crystal; space group; case; method; ionization energy [eV]
K4ZnMo3O12; P212121; (001) surface; ML-r²SCAN; 6.24
orthorhombic Hf2NaN3; No. 70; (101) surface plane; ML-r²SCAN; 4.00
RbLiZnSnTe4; C2/c; (001) surface; ML-r²SCAN; 4.56
orthorhombic GdNa2Br5; No. 62; (001) surface plane; ML-r²SCAN; 7.09
Cd2TaN3; Cmc21; (110) surface; ML-r²SCAN; 5.08
Ca2Mg3MnSn6O18; P23; (110) surface; ML-r²SCAN; 4.64
triclinic NbOPF6; No. 2; (20-1) surface plane; ML-r²SCAN+rVV10; 8.09
orthorhombic Ca2Na3Cl7; No. 36; (100) surface plane; ML-r²SCAN; 7.37
monoclinic Mn2Hg3Te5; No. 5; (101) surface plane; ML-r²SCAN; 5.31
ScInN2; Pna21; (100) surface; ML-r²SCAN; 4.46
hexagonal BiCaCs; No. 187; (20-21) surface plane; ML-RPBE; 2.76
monoclinic ZrBr2Cl2; No. 13; (110) surface plane; ML-r²SCAN+rVV10; 7.70
monoclinic Zn2GeF8; No. 12; (20-1) surface plane; ML-r²SCAN; 9.68
SrPbPtO4; P212121; (010) surface; ML-r²SCAN; 4.78
Sr3(BO3)2; R-3c; (0001) surface; ML-r²SCAN; 4.76
orthorhombic KBr2Cl; No. 62; (111) surface plane; ML-r²SCAN+rVV10; 6.31
CaGd3Cr3Si2O14; P-1; (110) surface; ML-r²SCAN+rVV10; 4.76
triclinic Y2Ge2O7; No. 2; (001) surface plane; ML-r²SCAN; 6.77
monoclinic InMg2N2Br; No. 15; (11-1) surface plane; ML-r²SCAN; 4.86
tetragonal SnGaNaO4; No. 91; (110) surface plane; ML-r²SCAN; 5.94
orthorhombic SnGa4Sb2Te; No. 54; (012) surface plane; ML-r²SCAN; 4.71
orthorhombic LaKF4; No. 62; (100) surface plane; ML-r²SCAN; 7.49
monoclinic KH2PO2; No. 15; (22-1) surface plane; ML-r²SCAN; 6.10
cubic Ga4GeS4; No. 205; (100) surface plane; ML-r²SCAN; 5.96
chalcopyrite BeGeN2; -; (001) surface plane; ML-r²SCAN; 5.78
rhombohedral ZrCs2Te3O12; No. 166; (12-35) surface plane; ML-r²SCAN; 5.30
tetragonal AuLaTe2; No. 113; (100) surface plane; ML-r²SCAN+rVV10; 5.27
triclinic GaScCa2SrS8; No. 1; (010) surface plane; ML-r²SCAN+rVV10; 5.26
Fe4Te3Se; P1; (011) surface; ML-r²SCAN+rVV10; 4.99
rhombohedral MgBi2PbO6; No. 146; (10-11) surface plane; ML-r²SCAN; 5.37
Ca2BN2H; P21/m; (010) surface; ML-r²SCAN; 4.17
cubic Lu2Mn2O7; No. 227; (211) surface plane; ML-r²SCAN; 5.18